Estimates, from a fitted model

For each compound: ML-estimated static dielectric constant; ML-estimated formation enthalpy per atom [eV atom⁻¹]; ML-estimated optical dielectric constant; ML-estimated thermal expansion coefficient [10⁻⁶/K]; ML-estimated band-gap energy [eV]
Se4CaO9 is 12, -1.30, 3.69, 22, 4.56
P2H8Cr2O7 (#15) is 5.6, -1.35, 3.05, 17, 3.12
BaSnS3 is 16, -1.36, 6.6, 14, 1.69
Bi2B3HSe8 is 21, -0.25, 8.5, 19, 1.41
PbLiBO4 (#82) is 11, -1.92, 3.67, 14, 2.86
AuAgI4O12 is 9, -0.29, 4.35, 23, 2.51
ErFe0.7Al0.3O3 is 22, -3.09, 4.51, 9, 2.24
SmFeTe3 is 23, -0.88, 15.4, 16, 0.14
ZrSnLa2S7 is 24, -1.80, 7.8, 13, 1.52
TaCsS3 is 30, -1.32, 6.3, 25, 1.15
BaRbF3 is 8, -3.64, 2.03, 23, 9.91
Ge0.8C0.2O2 is 6.8, -1.85, 2.82, 10, 5.25
Ba3Rh4Se9 is 19, -1.08, 10.1, 13, 0.68
CoMnPr2O6 is 18, -2.80, 5.6, 11, 1.22
Nb2BaCs2O7 is 46, -2.85, 4.07, 15, 3.48
V2Mn2Ba5Sb2O19 is 12, -2.60, 3.83, 9, 2.05
Gd2Ta3CdP3O19 is 15, -2.99, 3.64, 4.2, 4.52
Re3PrH6S15 is 9, -0.50, 5.6, 20, 1.71
TaZrYO6 is 24, -3.61, 4.45, 7.2, 4.51
HgLu3Cs11O11 is 11, -2.06, 3.42, 20, 2.92
KAgC0.96Ti0.04O3 is 10, -1.46, 3.05, 27, 3.46
Ga2.6Si0.4O4 is 10, -2.34, 3.39, 6.8, 4.91
TiTb3SbO9 is 25, -3.28, 4.37, 8, 3.47
ZnCsCl3 is 6.9, -1.88, 2.64, 33, 6.40